# Predictions of a model fitted to DFT for possibly hypothetical materials (not calculations)

Within ML-r²SCAN, CaSrRu₂Si₂ in P4mm is found to have a reflectance dip wavelength of 495 nm.
Within ML-r²SCAN+rVV10, La₄AgC₂As in P2/m is found to have a reflectance dip wavelength of 495 nm.